ML estimates for real and hypothetical materials (not simulated directly).

ML-PBE0 predicts that TmSmO3 (Pnma, orthorhombic) has a static dielectric constant of 30.4.

ML-DFT-r2SCAN gives Ta2Th2O9 (C2221, orthorhombic) a static dielectric constant of 34.5.